Estimates for ideal, clean interfaces

Task: estimate the surrogate r2SCAN+rVV10 result for R-3m TlBiS2(0001) on Fm-3m PbS(111).
Answer: ideal work of separation (W_sep) 0.79 J m⁻²

Q: What does surrogate r2SCAN+rVV10 give for BaI2 (001) covered by Nb5N6 (0001) (remark: this method failed a lab check: work of separation)?
A: The ideal work of separation (W_sep) is 1.02 J m⁻².

Q: What does surrogate r2SCAN+rVV10 give for IrO2 (110) covered by TiB (001)?
A: The ideal work of separation (W_sep) is 6.46 J m⁻².

Task: estimate the surrogate r2SCAN+rVV10 result for K2PtS2 (001) covered by δ-NbN (100) (remark: this method failed a lab check: work of separation).
Answer: ideal work of separation (W_sep) 0.33 J m⁻²

Task: estimate the surrogate r2SCAN+rVV10 result for AgAlTe2 (101) covered by Ba2PbO4 (110).
Answer: ideal work of separation (W_sep) 1.59 J m⁻²

Task: estimate the surrogate r2SCAN+rVV10 result for R-3m Sb(0001) on P42/mnm MgF2(100) (remark: this method failed a lab check: work of separation).
Answer: ideal work of separation (W_sep) 0.22 J m⁻²

Q: What does surrogate r2SCAN+rVV10 give for Mg (0001) in contact with HfO2 (101) (tetragonal zirconia structure) (remark: this method failed a lab check: a work of adhesion's change between two substrates)?
A: The separation work is 0.64 J m⁻².

Task: estimate the surrogate r2SCAN+rVV10 result for Rh(111) on YAlO3(001) (orthorhombic perovskite structure) (remark: this method failed a lab check: a work of adhesion's change between two substrates).
Answer: separation work 1.72 J m⁻²